Estimated by a model fitted to DFT

Crystal, Functional, W_sep [J/m2]
cubic HfO2(110) grown on hexagonal GaN(11-20), ML-estimated r²SCAN+rVV10, 1.5
NiSi2(111) grown on hexagonal C(0001), ML-estimated r²SCAN+rVV10, 0.3
6H SiC(0001)B grown on SnF3(111), ML-estimated r²SCAN+rVV10, 1.8
tetragonal MoO2(101) grown on cubic La(100), ML-estimated r²SCAN+rVV10, 3.4